sodium bromide [P4/nmm, No. 129] by ML-r2SCAN+rVV10, averaged at 300 K -> average hole effective mass 1.97 m_0
PdBrCl3 [P31m, No. 157] by ML-r2SCAN+rVV10 -> effective mass (holes) 3.6 m_0
La3NbO7 [Cmcm, No. 63] by ML-r²SCAN -> effective mass (holes) 2.20 m_0
K2Sr(SeO4)2 [R-3m] by ML-r²SCAN -> effective mass (holes) 5.4 m_0
C26H32Br2MnN4O2 [P-1] by ML-r2SCAN+rVV10 -> effective mass (holes) 26.1 m_0
C8H7NO3S [P21/m, No. 11] by ML-r²SCAN -> effective mass (holes) 6.4 m_0
C12H11BrTa2O2 [P-1, No. 2] by ML-r2SCAN+rVV10 -> effective mass (holes) 10.7 m_0
Fr3MoF8 [I-42m] by ML-r2SCAN+U -> effective mass (holes) 21.9 m_0
C8H16HgN6S2 [C2/c, No. 15] by ML-r2SCAN+rVV10 -> effective mass (holes) 5.5 m_0
Y2Fe4Ni3O18 [Cc, No. 9] by ML-r2SCAN+U -> effective mass (holes) 9.1 m_0
Ac2CoSnO6 [C2/m] by ML-r2SCAN+U -> effective mass (holes) 2.32 m_0
MgZnB2H2O6 [P21/c] by ML-r²SCAN -> effective mass (holes) 5.2 m_0
ArCs6Pb3Se8 [P-3m1, No. 164] by ML-r2SCAN+rVV10 -> effective mass (holes) 4.6 m_0
CaHf3O(PO4)3 [P21/m, No. 11] by ML-r2SCAN+U -> effective mass (holes) 8.0 m_0
Zn3AsI3 [Pm, No. 6] by ML-r2SCAN+rVV10 -> effective mass (holes) 0.46 m_0
PbRuF6 [P-1, No. 2] by ML-r²SCAN -> effective mass (holes) 9.3 m_0